Surrogate-model predictions

monoclinic ZrO2, Sr_Zr-Cl_i pair by ML-estimated HSE06 -> binding energy (positive if they attract) (Sr_Zr(-2) + Cl_i(+1) → Sr_Zr–Cl_i(-1)) 1.07 eV
alpha-quartz SiO2 (P3221), Cd replacing a Si atom beside Br substituting for O by ML-predicted HSE06 -> binding energy in the neutral charge state 6.7 eV
wurtzite GaN, complex of substitutional carbon on the gallium sublattice and fluorine substituting for nitrogen by estimated HSE06 -> complex binding energy for total charge +3 0.68 eV
HfO2 (Pca21), Ag occupying one Hf site next to one Ta atom in place of a host Hf atom by surrogate HSE06 -> binding energy (positive if they attract) (Ag_Hf(-3) + Ta_Hf(-5) → Ag_Hf–Ta_Hf(-8)) -1.45 eV
2H-WSe2 (P63/mmc), cadmium atom occupying a tungsten site paired with substitutional gallium on the tungsten sublattice by ML-predicted HSE06 -> binding energy of the -2 complex 0.22 eV
α-Al2O3, Al vacancy and Be occupying one Al site on neighbouring sites by surrogate HSE06 -> stabilization energy of the pair in Be_Al(-1) + v_Al(-1) → Be_Al–v_Al(-2) 0.41 eV
wurtzite AlN (P63mc), vacancy on the N site beside As in place of one N atom by estimated HSE06 -> binding energy associated with As_N(0) + v_N(0) → As_N–v_N(0) 0.94 eV
zircon-type HfSiO4, nearest-neighbour pair of one Mg atom in place of a host Si atom and P substituting for Si by surrogate HSE06 -> binding energy of the +2 complex 0.06 eV
quartz-type GeO2, Mg_Ge-Cl_i complex by ML-HSE06 -> Fermi-level-dependent binding energy at the host's own trapped hole's level 0.63 eV
zinc-blende GaAs, Be on the Ga site next to In at a Ga site by ML-estimated HSE06 -> binding energy for E_F pinned at the conduction band's bottom 0.02 eV
InGaZnO4 (P2/m), La_Ga-O_i complex, an ordered alloy by ML-estimated HSE06 -> complex binding energy with E_F at the valence band's top 0.35 eV
Hf0.5Zr0.5O2 in hafnia's polar orthorhombic form, with Hf and Zr in alternate (001) planes, single W atom replacing Hf with the P_Hf substitutional defect as its nearest neighbour by ML-estimated HSE06 -> charge-neutral pair binding energy 0.33 eV
diamond cubic Si (Fd-3m), Te at a site normally held by Si in the first coordination shell of Mn at a site normally held by Si by ML-HSE06 -> energy released by the reaction Mn_Si(0) + Te_Si(+2) → Mn_Si–Te_Si(+2) 0.85 eV
bixbyite In2O3 (Ia-3), complex of hafnium on the indium site and a Fe_i interstitial by surrogate HSE06 -> pair binding energy at total charge +1 0.01 eV
cubic Sc2O3 (Ia-3), vanadium interstitial adjacent to substitutional Mo on the Sc site by surrogate HSE06 hybrid DFT -> binding energy (positive if they attract) (Mo_Sc(+2) + vanadium_i(+3) → Mo_Sc–vanadium_i(+5)) -1.31 eV
zinc-blende GaSb (F-43m), complex of a potassium interstitial and a sodium atom at an interstitial site by estimated HSE06 -> charge-neutral pair binding energy 0.02 eV
4H-SiC, one F atom in place of a host Si atom in the first coordination shell of interstitial F by ML-HSE06 -> association energy for F_Si(+1) + F_i(-1) → F_Si–F_i(0) 2.83 eV
BN (F-43m), nearest-neighbor pair of Y in place of one B atom and Y replacing a B atom by ML-estimated HSE06 -> binding energy of the -1 complex 0.19 eV
hexagonal La2O3, 1NN complex of Te occupying one O site with substitutional Al on the La site by ML-HSE06 -> binding energy (positive if they attract) (Al_La(0) + Te_O(+4) → Al_La–Te_O(+4)) 1.96 eV
germanium, substitutional Zn on the Ge site adjacent to the Ga_Ge substitutional defect by ML-predicted HSE06 -> binding energy (positive if they attract) (Ga_Ge(-1) + Zn_Ge(-2) → Ga_Ge–Zn_Ge(-3)) -0.88 eV
antiferrodistortive SrTiO3, As on the Sr sublattice next to Ge substituting for Sr by ML-estimated HSE06 -> E_B (neutral) 0.45 eV
2H-WS$_2$ (P6$_3$/mmc, hexagonal), pair made of tungsten-site rhenium and interstitial vanadium by ML-HSE06 -> binding energy for (Re$_\text{W}$–vanadium$_\text{i}$)$^{•}$ formed from Re$_\text{W}^{×}$ + vanadium$_\text{i}^{•}$ (positive means attraction) 0.66 eV
zinc-blende InP (F-43m), Si replacing an In atom beside As replacing an In atom by ML-estimated HSE06 -> E_B (neutral) 0.19 eV
2H-MoS2 (P63/mmc), substitutional Y on the Mo site directly beside the Ca_Mo substitutional defect by estimated HSE06 -> binding energy (positive if they attract) (between neutral defects) 1.14 eV